AlPSb (Sb fraction 0.625)/In0.5Ga0.5As0.25P0.75 (substrate: GaAs0.5P0.5(110)) / ML-HSE06 + SOC (remark: this method failed a lab check) / hole barrier from the first layer into the second: 0.6 eV
Zn0.125Mg0.875S0.3125Se0.6875/In0.3125Al0.6875As0.75P0.25 (substrate: GaAs(110)) / ML-HSE06 + SOC (remark: this method failed a lab check) / hole barrier from the first layer into the second: -1.6 eV
CdTe/Zn0.1875Cd0.8125Se0.375Te0.625 (substrate: CdSe0.875Te0.125(001)) / ML-HSE06 + SOC (remark: this method failed a lab check) / hole barrier from the first layer into the second: 0.3 eV
In0.5625Al0.4375As0.6875P0.3125/InGaAs (In fraction 0.625) (substrate: GaAs0.3125Sb0.6875(001)) / ML-HSE06 + SOC (remark: this method failed a lab check) / hole barrier from the first layer into the second: -0.3 eV
SiGe (Ge fraction 0.125)/Si0.4375Ge0.5Sn0.0625 (substrate: Si0.5625Ge0.4375(001)) / ML-HSE06 + SOC (remark: this method failed a lab check) / hole barrier from the first layer into the second: -0.5 eV
GaSb/AlGaSb (Al fraction 0.8125) (substrate: InSb(001)) / ML-HSE06 + SOC (remark: this method failed a lab check) / hole barrier from the first layer into the second: 0.4 eV
InSb/InP (substrate: InAs(001)) / ML-HSE06 + SOC (remark: this method failed a lab check) / hole barrier from the first layer into the second: 1.2 eV
InAlN (In fraction 0.3125)/AlGaN (Al fraction 0.3125) (substrate: ZnO(0001)) / ML-HSE06 + SOC (remark: this method failed a lab check) / hole barrier from the first layer into the second: 0.1 eV